Estimates for ideal, clean interfaces

## film of NdTe (100) [Fm-3m] on CaPtO₃ (011) [Cmcm]
ML-r²SCAN+rVV10 results
remark: this method failed a lab check: work of separation
W_sep: 2.6 J m⁻²

## film of TiW (110) [Fd-3m] [bcc (110)] on Hf₂Si (001) [I4/mcm]
ML-r²SCAN+rVV10 results
W_sep: 4.1 J m⁻²

## film of Ni₃Sn₄ (100) [C2/m] on Ni₃B (001) [Pnma]
ML-r²SCAN+rVV10 results
W_sep: 4.1 J m⁻²

## film of Cu (100) [Fm-3m] on AgI (100) [F-43m]
ML-r²SCAN+rVV10 results
remark: this method failed a lab check: work of separation
W_sep: 1 J m⁻²

## film of NbB₂ (0001) [P6/mmm] on Ti₃AlC₂ (0001) [P6₃/mmc]
ML-r²SCAN+rVV10 results
W_sep: 7.4 J m⁻²

## film of Ir (110) [Fm-3m] on ZrRu (100) [Pm-3m]
ML-r²SCAN+rVV10 results
W_sep: 5.6 J m⁻²

## Fm-3m NiSi2(111) on C2/c BiVO4(110)
ML-r²SCAN+rVV10 results
remark: this method failed a lab check: work of separation
W_sep: 1.4 J m⁻²

## film of Pd₇Se₄ (100) [P2₁2₁2] on ZrB₁₂ (100) [Fm-3m]
ML-r²SCAN+rVV10 results
W_sep: 3.1 J m⁻²

## film of TiN (100) [Fm-3m] on Cu₂ZnSnS₄ (100) [I-4]
ML-r²SCAN+rVV10 results
remark: this method failed a lab check: work of separation
W_sep: 1 J m⁻²

## P21/c Ba2Bi2O5(100) on C2/m AlNbO4(001)
ML-r²SCAN+rVV10 results
W_sep: 0.7 J m⁻²

## film of ZrB₁₂ (111) [Fm-3m] on HfB₂ (0001) [P6/mmm]
ML-r²SCAN+rVV10 results
W_sep: 8.4 J m⁻²

## La(001) on W2B(101) (CuAl2 structure)
ML-r²SCAN+rVV10 results
remark: this method has passed no lab check, and failed one on pairs that react
W_sep: 3.4 J m⁻²

## film of ZrRh₃ (100) [Pm-3m] on Li (100) [Im-3m]
ML-r²SCAN+rVV10 results
W_sep: 2.9 J m⁻²

## film of W (110) [Im-3m] on InBr (010) [Cmcm]
ML-r²SCAN+rVV10 results
remark: this method failed a lab check: work of separation
W_sep: 1 J m⁻²

## Fd-3m LaNi2(100) on Fm-3m TaN(100)
ML-r²SCAN+rVV10 results
W_sep: 2.1 J m⁻²

## Fm-3m Th(111) on Fd-3m YIr2(110)
ML-r²SCAN+rVV10 results
W_sep: 4.2 J m⁻²

## P63/mmc Re(0001) on P213 PtAl(110)
ML-r²SCAN+rVV10 results
W_sep: 3.6 J m⁻²

## P41212 SiO2(001) on F-43m LiZnN(100)
ML-r²SCAN+rVV10 results
W_sep: 3.2 J m⁻²

## film of PdTe₂ (0001) [P-3m1] on YbSi₂ (10-11) [P6/mmm]
ML-r²SCAN+rVV10 results
W_sep: 1 J m⁻²

## film of Cr₃C (001) [Pnma] on RuO₂ (101) [P4₂/mnm]
ML-r²SCAN+rVV10 results
W_sep: 5.2 J m⁻²

## film of Al (100) [Fm-3m] on NdBO₃ (101) [Pnma]
ML-r²SCAN+rVV10 results
remark: this method failed a lab check: work of separation
W_sep: 0.7 J m⁻²

## film of Co (111) [Fm-3m] on YB₂ (10-11) [P6/mmm]
ML-r²SCAN+rVV10 results
W_sep: 3.1 J m⁻²

## film of LaCuO₃ (10-14) [R-3c] on CoGa (110) [Pm-3m]
ML-r²SCAN+rVV10 results
W_sep: 2.3 J m⁻²

## film of Ta₂Se (001) [P4/nmm] on Sc₂Si₂O₇ (110) [C2/m]
ML-r²SCAN+rVV10 results
remark: this method failed a lab check: work of separation
W_sep: 0.4 J m⁻²